Task: estimate the ML-DFT-r2SCAN result for a-SiO₂ with a PtMn metal gate (remark: a learned potential made the glass; this method failed a lab check).
Answer: Φ_m,eff 4.62 eV

Q: What does ML-DFT-HSE06 give for the (102) facet of chalcopyrite ZnSiSb₂ (from the bulk band edges)?
A: The ionisation energy is 4.80 eV.

Task: estimate the ML-r2SCAN+rVV10 with HSE06 band edges result for F substituting for O in dipotassium sodium citrate in P-1 (remark: further charges may be stable).
Answer: (0/-) level relative to the valence band maximum 3.61 eV

Task: estimate the ML-r2SCAN+rVV10 with HSE06 band edges result for monolayer WSSe (Se side down) on TiTe2 (remark: this method failed a lab check).
Answer: barrier height Φ_Bn 1.63 eV

Task: estimate the ML-DFT-r2SCAN result for SnCaB₂S₆ in R-3.
Answer: effective mass of holes 1.30 m_0

Q: What does ML-HSE06+SOC give for an In₀.₂₅Al₀.₅Ga₀.₂₅Sb/In₀.₂₅Ga₀.₇₅As₀.₃₁₂₅Sb₀.₆₈₇₅ heterostructure on a (001) InAs substrate (remark: this method failed a lab check)?
A: The CBO (In₀.₂₅Ga₀.₇₅As₀.₃₁₂₅Sb₀.₆₈₇₅ relative to In₀.₂₅Al₀.₅Ga₀.₂₅Sb) is -0.78 eV.

Q: What does an ML model of a dielectric-dependent hybrid+SOC give for a K₀.₅Ag₀.₅TaO₃/Ba₀.₅Pb₀.₅Zr₀.₅Ge₀.₅O₃ heterostructure on a (001) Sr₀.₅Pb₀.₅SnO₃ substrate (remark: this method failed a lab check)?
A: The VBO (K₀.₅Ag₀.₅TaO₃ relative to Ba₀.₅Pb₀.₅Zr₀.₅Ge₀.₅O₃) is -0.29 eV.

Task: estimate the ML-DFT-PBEsol result for the (11-20) facet of Nb₉Ti₄P₂C₈ in P6₃mc.
Answer: surface formation energy 2.63 J m-2

Q: What does ML-r2SCAN+rVV10 give for RbSbS₂ in C2/c?
A: The average electron effective mass is 0.74 m_0.

Task: estimate the ML-DFT-r2SCAN result for CaPuO₃ (calcium plutonium oxide) in Fmmm.
Answer: total (electronic + ionic) dielectric constant 19.0

Task: estimate the ML-r2SCAN+rVV10 with HSE06 band edges result for monolayer MoS₂ contacted by TiC(100) (remark: this method failed a lab check).
Answer: barrier height Φ_Bn 0.49 eV

Task: estimate the ML-r2SCAN+rVV10 result for bilayer PbSc2Se4 (remark: this method failed a lab check).
Answer: work of adhesion 0.319 J m-2

Task: estimate the ML-DFT-r2SCAN result for Rb₃Na₂LiNiH₁₃Ir₂ in Amm2.
Answer: formation enthalpy -0.33 eV/atom

Task: estimate the ML model of a dielectric-dependent hybrid+SOC result for a Ba₀.₅Pb₀.₅Ti₀.₇₅Ge₀.₂₅O₃/AgSbO₃ heterostructure on a (001) PbTiO₃ substrate (remark: this method failed a lab check).
Answer: VBO (Ba₀.₅Pb₀.₅Ti₀.₇₅Ge₀.₂₅O₃ relative to AgSbO₃) 0.24 eV

Q: What does ML-DFT-r2SCAN give for Au₁₁PdAl₃MgF₆ in I-43m?
A: The plasma frequency ω_p is 3.49 eV.

Task: estimate the ML-DFT-r2SCAN result for the (001) facet of Sc₂HfC₃ (scandium hafnium carbide) in I4/mmm.
Answer: surface formation energy 1.39 J m-2

Q: What does ML-RPBE give for the (311) surface of Bi2CoO4 in Fd-3m?
A: The E_ad of H using RPBE is -0.18 eV.

Q: What does ML-r2SCAN+rVV10 give for tungsten sulfide selenide in P-6m2?
A: The α_V/3 at 300 K is 7.2 ppm/°C.

Q: What does ML-DFT-r2SCAN give for amorphous W₈S₉₂ (remark: a learned potential made the glass)?
A: The static k value is 5.52.

Q: What does ML-DFT-r2SCAN give for the (017) surface of Sc2Ru2Sn in Immm?
A: The work function Φ is 3.89 eV.

Task: estimate the ML-DFT-HSE06 result for Rb5Bi3As2 in P2/m.
Answer: estimated band-gap energy 0.69 eV

Q: What does ML-HSE06+SOC give for In0.0625Al0.0625Ga0.875N/AlN on GaN(0001) (remark: this method failed a lab check)?
A: The VBO (In₀.₀₆₂₅Al₀.₀₆₂₅Ga₀.₈₇₅N relative to AlN) is 0.53 eV.

Q: What does ML-DFT-r2SCAN give for amorphous B₃₆C₇N₁₈H₃₉ (at.%, mass density 2.038 g cm⁻³) (remark: a learned potential made the glass)?
A: The static k value is 6.30.

Task: estimate the ML-r2SCAN+D3 result for amorphous Ge₆Sb₁₁Te₇₆Se₇ (remark: a learned potential made the glass).
Answer: formation energy 0.05 eV/atom